README: all listed values are machine-learned estimates of what the stated method would give and should not be cited as calculations or measurements. Some random noise has been added.

In this work, the relaxed adhesion energy (work per area to split the interface, minimized over which surface keeps the impurity) for Rh (001) in contact with LiNbO3 (11-20) (lithium niobate type) across an interface containing O at 1/4 monolayer coverage (remark: this method failed a lab check: a work of adhesion's change between two substrates) at the surrogate r2SCAN+rVV10 level is about 1.55 J/m^2.
Property: separation energy per unit area (after relaxation, impurity kept on the side that minimizes the energy); system: Sn (100) on CeO2 (111) (fluorite type) with Cr at a coverage of 1/3 ML trapped beneath the film (remark: not checked against measurements); surrogate r2SCAN meta-GGA value: 1.31 J/m^2.
Q: What is the surrogate r2SCAN+rVV10 relaxed film-substrate work of separation for a layer of Mo (110) on a substrate of ZrO2 (210) (polar orthorhombic hafnia structure) with Cl at a coverage of 1/4 ML sandwiched between them (remark: this method failed a lab check: a work of adhesion's change between two substrates)? A: 0.56 J/m^2.
The surrogate r2SCAN+rVV10 value of the relaxed film-substrate work of separation for Cu (111) on CaO (001) (rock salt type) with H at a coverage of 0.60 ML where the two meet (remark: this method failed a lab check: a work of adhesion's change between two substrates) is 0.89 J/m^2.
For the Sn (100)-on-W-terminated WC (0001) (tungsten carbide type) interface carrying 5.7e14 S atoms per square centimetre (remark: this method has passed no lab check, and failed one on pairs that react), surrogate r2SCAN+rVV10 gives the relaxed work of separation (cost per unit area of detaching the film, with the impurity on the more favourable face) as 0.8 J/m^2.
The surrogate r2SCAN+rVV10 number for the relaxed interfacial work of separation of the TiN (001)/TaN (10-10) (tungsten carbide structure) interface after the addition of 1/2 ML of H (remark: this method has passed no lab check, and failed one on pairs that react) is about 1.0 J/m^2.
System: an overlayer of Pt (111) on WO3 (010) (monoclinic tungsten trioxide type) with Mn at an areal density of 2.7 nm^-2 at the buried interface (remark: this method failed a lab check: a work of adhesion's change between two substrates); functional: surrogate r2SCAN+rVV10; work of separation (relaxed, with the impurity staying on whichever surface gives the lower energy): 0.9 J/m^2.
The surrogate r2SCAN meta-GGA functional places the relaxed separation work (lower of the values for leaving the impurity on the film or on the substrate) for an overlayer of Ga (010) on Al2O3 (01-12) (corundum structure) with Al at 4.1 atoms per nm² at the buried interface (remark: not checked against measurements) at 0.8 J/m^2.
In the surrogate r2SCAN meta-GGA description of a layer of Ir (001) on a substrate of Ta2O5 (110) (B-type pentoxide type) with H at an areal density of 13.6 nm^-2 sandwiched between them (remark: not checked against measurements), the film-substrate work of separation (including relaxation, with the impurity remaining on the surface where it is more stable) is 0.4 J/m^2.
We report the surrogate r2SCAN+rVV10 film-substrate work of separation (including relaxation, with the impurity remaining on the surface where it is more stable) for the interface between TiN (001) and TiB (210) (FeB type) containing C impurities at 1.0e15 cm⁻² (remark: this method has passed no lab check, and failed one on pairs that react) as 0.8 J/m^2.
Next is the CuZn (110)/TaSi2 (11-21) (C40 type) stack with 5.2e14 N atoms per square centimetre between the layers (remark: this method has passed no lab check, and failed one on pairs that react), where surrogate r2SCAN+rVV10 puts the separation energy per unit area (after relaxation, impurity kept on the side that minimizes the energy) at 1.6 J/m^2.
